LaIn6Au6 (space group Immm) | ML-DFT (r2SCAN) | reflectance (633 nm) 72 %